Estimated by a model fitted to DFT

{"compound": "rhombohedral NaHoS2(10-14) on an orthorhombic SiS2(010) substrate", "method": "ML-r²SCAN+rVV10", "ideal work of separation (W_sep) [J m⁻²]": 0.26}
{"compound": "P63/mmc PdTe(0001) on R-3 Mo3Te4(01-12)", "method": "ML-r²SCAN+rVV10", "ideal work of separation (W_sep) [J m⁻²]": 1.06}
{"compound": "Cmcm NbB(010) on Pm-3n Nb3Sn(100)", "method": "ML-r²SCAN+rVV10", "ideal work of separation (W_sep) [J m⁻²]": 4.3}
{"compound": "trigonal Sb2Te(0001) on a cubic PbSe(100) substrate", "method": "ML-r²SCAN+rVV10", "remark": "this method failed a lab check: work of separation", "ideal work of separation (W_sep) [J m⁻²]": 0.32}
{"compound": "P63/mmc Mo2GaC(10-10) on F-43m InAs(110)", "method": "ML-r²SCAN+rVV10", "remark": "this method failed a lab check: work of separation", "ideal work of separation (W_sep) [J m⁻²]": 1.04}
{"compound": "Y(0001) on MoB2(01−12) (rhombohedral MoB2 structure)", "method": "ML-r²SCAN+rVV10", "remark": "this method has passed no lab check, and failed one on pairs that react", "separation work [J m⁻²]": 3.59}
{"compound": "I-4 Ni3P(110) on Pm-3m Sc3InN(100)", "method": "ML-r²SCAN+rVV10", "ideal work of separation (W_sep) [J m⁻²]": 3.05}
{"compound": "Pm-3m CsCl(110) on Fm-3m Mg2Sn(110)", "method": "ML-r²SCAN+rVV10", "ideal work of separation (W_sep) [J m⁻²]": 0.4}